| Formula | Symmetry | Method | Estimated band gap [eV] |
|---|---|---|---|
| orthorhombic Mg2B4N5H | Pnma | ML-HSE | 4.3 |
| Sr3B4O9 | Cmm2 | ML-HSE | 6.5 |
| Ba2CeF8 | C2/m | ML-HSE | 4.5 |
| orthorhombic Ba2HfReN5 | Cmcm | ML-HSE | 1.9 |